Estimated by a model fitted to DFT

compound	space group	case	method	result
fluorite CaF2	-	+1 state of Sb on Ca moving with a neighbouring V_Ca	ML-estimated r2SCAN	migration barrier 2.66 eV
Hf0.5Zr0.5O2 in hafnia's polar orthorhombic form, with Hf and Zr in alternate (001) planes	-	Se on O's site next to a vacancy of Hf	surrogate HSE06	binding energy in the neutral charge state 5.52 eV
rhombohedral YOF	-	interstitial Mn atom in charge state +2	ML-estimated r2SCAN	migration energy 2.01 eV
alpha-SnO	-	Cr at an interstitial site paired with the Y_Sn substitutional defect at nearest-neighbour distance	estimated HSE06	binding energy (attraction positive) for Y_Sn(+1) + Cr_i(+2) → Y_Sn–Cr_i(+3) -0.31 eV
zinc-blende BAs	-	Ru_i in the 0 charge state	ML-HSE06	diffusion barrier 1.53 eV
3C-SiC	F-43m	N interstitial in the first coordination shell of Sn on the Si sublattice	ML-HSE06	pair binding energy at total charge -1 -0.09 eV
ZrO2	-	interstitial Na [+1], tetragonal	surrogate r2SCAN	activation energy for migration 1.51 eV
h-BN	P63/mmc	Sr on B's site next to interstitial N	ML-estimated HSE06	stabilization energy of the pair in Sr_B(-1) + N_i(-1) → Sr_B–N_i(-2) 0.27 eV
rutile SnO2	-	V_O-Li_i complex	ML-HSE06	binding energy (positive if they attract) (v_O(0) + Li_i(+1) → v_O–Li_i(+1)) 0.26 eV
rock-salt TaC	-	Cr_C-V_C pair	ML-r2SCAN	kinetic barrier to long-range diffusion 4.07 eV
InP	F-43m	Zr on interstitial sites in the +1 charge state, zinc-blende	ML-predicted r2SCAN	migration barrier 1.6 eV
zinc-blende SiGe	F-43m	complex of Sn replacing a Ge atom and a N atom at an interstitial site, an ordered alloy	ML-HSE06	binding energy (attraction positive) for Sn_Ge(0) + N_i(+1) → Sn_Ge–N_i(+1) 0.19 eV